Surrogate-model predictions

Q: What does ML-estimated HSE06 give for substitutional F on the O site with Fe substituting for Al as its nearest neighbour in α-Al2O3 (space group R-3c)?
A: The energy released by the reaction F_O(-1) + Fe_Al(-2) → F_O–Fe_Al(-3) is 1.35 eV.

Q: What does surrogate HSE06 give for I replacing an O atom paired with In replacing a Sn atom in α-SnO?
A: The binding energy in the neutral charge state is 1.02 eV.

Q: What does ML-estimated HSE06 give for the C_Si-Co_C pair in 4H-SiC (space group P63mc)?
A: The binding energy of the pair in charge state +3 is 2.25 eV.

Q: What does surrogate HSE06 give for N on O's site next to Ni on Ga's site in β-Ga2O3?
A: The complex binding energy, N_O(+3) + Ni_Ga(+1) → N_O–Ni_Ga(+4) is 1.38 eV.

Task: estimate the estimated HSE06 result for I on the O site next to S replacing an O atom in cuprite Cu2O.
Answer: binding energy for I_O(+1) + S_O(0) → I_O–S_O(+1) 0.09 eV

Q: What does surrogate HSE06 give for the Hf_Zr substitutional defect adjacent to a single Mn atom replacing Zr in monoclinic ZrO2?
A: The binding energy (attraction positive) for Hf_Zr(0) + Mn_Zr(-2) → Hf_Zr–Mn_Zr(-2) is 0.01 eV.

Q: What does ML-predicted HSE06 give for the Hf_Y-P_O complex in C-type Y2O3?
A: The charge-conserving binding energy for Hf_Y(+1) + P_O(+5) → Hf_Y–P_O(+6) is -0.72 eV.

Task: estimate the ML-HSE06 result for silicon substituting for oxygen beside a barium atom occupying a titanium site in anatase TiO2.
Answer: association energy for Ba_Ti(-2) + Si_O(-1) → Ba_Ti–Si_O(-3) 0.05 eV